Predictions of a model fitted to DFT for possibly hypothetical materials (not first-principles results)

Task: estimate the ML-r2SCAN+rVV10 result for amorphous SrO–HfO2–La2O3–Al2O3 (41.2 mol% SrO, 37.6 mol% HfO2, 14.5 mol% La2O3, 6.7 mol% Al2O3) (remark: a learned potential made the glass).
Answer: dens. 6.22 g/cc

Task: estimate the ML-HSE06 hybrid DFT result for amorphous Ge37Se35Si28 (remark: a learned potential made the glass).
Answer: estimated gap without tail states 1.79 eV

Q: What does ML-r2SCAN meta-GGA give for the (0001) surface of In9Nb7O24 (space group R3)?
A: The surface energy σ is 0.16 J/m².

Q: What does ML-HSE06 + SOC give for MgS1−xSex (x = 0.1875)/Si1−xGex (x = 0.09375) grown on Si(001) (remark: this method failed a lab check)?
A: The conduction band discontinuity ΔEc (positive if higher in Si0.90625Ge0.09375) is -0.48 eV.

Task: estimate the ML-r2SCAN+rVV10 result for amorphous Sn41As40Zn19 oxide (remark: a learned potential made the glass).
Answer: formation energy E_f -1.67 eV/atom

Q: What does ML-r2SCAN meta-GGA give for MgGdH5 (space group P2_1/c, #14)?
A: The B0 is 66 GPa.

Q: What does an ML model of a dielectric-dependent hybrid + SOC give for NaTaxSb1−xO3 (x = 0.25)/NaSbO3 grown on K0.5Na0.5NbO3(001) (remark: this method failed a lab check)?
A: The conduction band discontinuity ΔEc (positive if higher in NaSbO3) is -1.03 eV.

Task: estimate the ML-r2SCAN+U result for Ni7Pd3Rh2O18 (space group R-3, #148).
Answer: G 80 GPa

Task: estimate the ML-r2SCAN+rVV10 result for amorphous In2O3–ZnO–HfO2 (46 mol% In2O3, 48.2 mol% ZnO, 5.8 mol% HfO2) (remark: a learned potential made the glass).
Answer: dens. 6.71 g/cc

Q: What does ML-r2SCAN meta-GGA give for the (0001) surface of LiRhO2 (space group R-3m) (from the bulk band edges)?
A: The ionization potential is 2.81 eV.

Task: estimate the ML-r2SCAN meta-GGA result for AgZn2GaO4 (space group P-421m).
Answer: formation energy per atom -1.47 eV/atom

Q: What does ML-r2SCAN+rVV10 with HSE06 band edges give for the interface between Ta(110) and monoclinic tungsten trioxide-type WO3(−101)?
A: The n-type Schottky barrier height is -0.14 eV.

Q: What does ML-r2SCAN meta-GGA give for the (311) face of Hf8N5 (space group C2/m, #12)?
A: The surface energy σ is 2.00 J/m².

Task: estimate the ML-r2SCAN+rVV10 result for a stack of two Li2MoS4 monolayers (remark: this method failed a lab check).
Answer: work of separation 0.193 J/m²

Task: estimate the ML-r2SCAN meta-GGA result for MnCu5HgGeTeS11 (space group P-6m2, #187).
Answer: B0 62 GPa

Task: estimate the ML-r2SCAN meta-GGA result for IrAsS (space group P2_13, #198).
Answer: static relative permittivity 16.8